Estimates, from a fitted model

# ML-estimated thermal conductivity [W/(m K)]; ML-estimated Young modulus [GPa]; ML-estimated atomic volume [Å³/atom]
BaSb: 1.4 43 41.2
AgInSeO: 1.1 66 17.99
Cr1.64Sn0.36CuS4: 1.8 90 17.63
BaH4SO6: 1.1 33 11.44
dimagnesium carbide: 20 200 13.51
Ca10Tb3ZrBiO18: 1.4 140 14.44
Tl1.84Li0.16O3: 2.8 90 14.41
Ag3SbS4: 0.49 32 23.6